Crystal; Symmetry; Method; Onset of direct absorption at 1 per μm [eV]
BiPaO4; R-3m; ML-r2SCAN shifted to the HSE06 gap; 4.2